Estimated by a model fitted to DFT

Calculations on the Al_Hf-V_Hf complex in monoclinic HfO2 with ML-estimated HSE06 yield a neutral binding energy of 1.17 eV.
With ML-predicted HSE06, we obtain for substitutional Mg on the Zr sublattice paired with P in place of one Zr atom in Hf0.5Zr0.5O2 in hafnia's polar orthorhombic form, with Hf and Zr in alternate (001) planes a binding energy with pair and constituents neutral of 4.26 eV.
Calculations on Te replacing an O atom next to a Zn atom occupying an Al site in α-Al2O3 (space group R-3c) with ML-HSE06 yield a binding energy (positive if they attract) (Te_O(+2) + Zn_Al(-1) → Te_O–Zn_Al(+1)) of 1.72 eV.
Calculations on the Al_Ga-In_Ga complex in cubic GaAs with surrogate HSE06 yield a binding energy in the neutral charge state of -0.01 eV.
Calculations on Cl on N's site next to In on Ga's site in wurtzite GaN with surrogate HSE06 yield a binding energy when E_F lies at the valence band's top of -0.05 eV.
With ML-estimated HSE06, we obtain for the nearest-neighbour pair of one Ga atom in place of a host Si atom and Ge at a site normally held by C in 4H-SiC (space group P63mc) a binding energy (positive if they attract) (Ga_Si(-1) + Ge_C(+1) → Ga_Si–Ge_C(0)) of 0.79 eV.
With ML-predicted HSE06, we obtain for a nearest-neighbor pair of a Ni atom at an interstitial site and an extra, interstitial Li atom in silicon a complex binding energy, Li_i(+1) + Ni_i(0) → Li_i–Ni_i(+1) of 0.08 eV.
Calculations on the Si_O-Na_i complex in bixbyite In2O3 with ML-estimated HSE06 yield a binding energy (positive if they attract) (Si_O(+2) + Na_i(+1) → Si_O–Na_i(+3)) of -0.3 eV.